Estimates, from a fitted model

# ML-estimated Debye temperature [K]; ML-estimated T_m [kelvin]; ML-estimated shear modulus G [GPa]; ML-estimated bulk modulus [GPa]; ML-estimated highest zone-centre phonon frequency [cm⁻¹]
CsNd₂LiS₄: 260 1708 26 44.0 316
Sr₃Ru₂S₇: 270 1394 24 65 416
CORbS: 180 602 7.1 16.6 1774
Zr₆V₁₆Co₇: 330 1544 50 151 306
P4/mbm Yb₂Pt₂Ge: 200 1669 40 124 207
CrGeS₄: 290 1137 23 31.5 449
NbTiH3P: 540 1210 71 120 1319
Au₀.₂₉Pd₀.₇₁: 240 1560 46 187 204
YFeGe: 340 1694 53 98 249
LuInOs₂: 240 2107 70 179 232
P21/c LiGaC4H12: 300 318 5.6 9.2 2976
CrBiS3: 260 1244 33 54 351
HoSe₂: 240 1783 38 82 212
NiSiO₃ (nickel metasilicate): 660 1771 79 141 1001
SrCoAsS: 310 1477 37 69 337
GaPd2Si: 280 1172 47 151 327
Rh0.06Co0.94: 440 1670 80 190 279
GdPRu: 310 1991 64 130 325
Ga₃Sc₀.₁₉Hf₀.₈₁: 330 1302 60 99 254
SiPdRh: 350 1636 73 201 391
Lu7Sn2Au2: 200 1710 37 81 178
Mn₂.₉₁Fe₀.₀₉Si₂: 550 1485 90 142 457
GdRuC₂: 410 1997 90 170 927
Re₀.₉₃Ti₀.₀₇B₂: 730 2637 260 356 809